{"formula": "YTa3O9", "sg": "C2/m", "case": "Y interstitial", "xc": "ML-HSE", "remark": "further charges may be stable", "transition level above valence band (+1/0) [eV]": 4.01}
{"formula": "cubic HfV2O7", "sg": "Pa-3", "case": "Cl-for-O substitution", "xc": "ML-r2SCAN with HSE06 band edges", "remark": "further charges may be stable", "transition level above valence band (+1/0) [eV]": 3.13}
{"formula": "Sn3GeO8", "sg": "Immm", "case": "Sb on Sn's site", "xc": "ML-DD-RSH-CAM", "remark": "further charges may be stable", "transition level above valence band (+1/0) [eV]": 4.12}
{"formula": "AgScS2", "sg": "P3m1", "case": "Zr-for-Ag substitution", "xc": "ML-r2SCAN with HSE06 band edges", "remark": "further charges may be stable", "transition level above valence band (+1/0) [eV]": 2.07}